Machine-learning estimates, not calculations

Q: What does ML-r²SCAN+rVV10 give for Pnma TiSi(001) on C2 Ni5Ge3(110)?
A: The interface separation energy is 3.02 J m⁻².

Q: What does ML-r²SCAN+rVV10 give for P63/mmc Mg(10-10) on Pnma NiGe(101)?
A: The interface separation energy is 2.17 J m⁻².

Q: What does ML-r²SCAN+rVV10 give for tetragonal AlInP2(112) [zincblende (110)] with a hexagonal MoS2(0001) overlayer?
A: The interface separation energy is 0.26 J m⁻².

Q: What does ML-r²SCAN+rVV10 give for body-centered tetragonal In(110) with an anti-ThCr2Si2-type Gd2BiO2(101) overlayer?
A: The interface separation energy is 0.86 J m⁻².

Q: What does ML-r²SCAN+rVV10 give for α-W(100) with a CrB-type TaB(111) overlayer?
A: The interface separation energy is 5.79 J m⁻².

Q: What does ML-r²SCAN+rVV10 give for trigonal La2O3(01-11) with a rhombohedral NiS(11-20) overlayer (remark: this method failed a lab check: work of separation)?
A: The interface separation energy is 0.89 J m⁻².

Q: What does ML-r²SCAN+rVV10 give for cubic TiN(100) with a tetragonal NbTe4(111) overlayer?
A: The interface separation energy is 0.81 J m⁻².

Q: What does ML-r²SCAN+rVV10 give for hexagonal Ni3N(0001) with a hexagonal SrPd5(10-10) overlayer?
A: The interface separation energy is 3.8 J m⁻².

Task: estimate the ML-r²SCAN+rVV10 result for half-Heusler TaRuSb(110) with a cubic Si(110) overlayer.
Answer: interface separation energy 2.82 J m⁻²

Task: estimate the ML-r²SCAN+rVV10 result for SiO2(110) (I-42d) with a cubic LaH2(111) overlayer (remark: this method failed a lab check: work of separation).
Answer: interface separation energy 2.13 J m⁻²

Task: estimate the ML-r²SCAN+rVV10 result for trigonal CaI2(0001) with a tetragonal Si3Ge(110) [diamond structure (100)] overlayer.
Answer: interface separation energy 0.23 J m⁻²

Task: estimate the ML-r²SCAN+rVV10 result for spinel MgSc2S4(100) with a kesterite Cu2ZnSnS4(100) overlayer.
Answer: interface separation energy 1.13 J m⁻²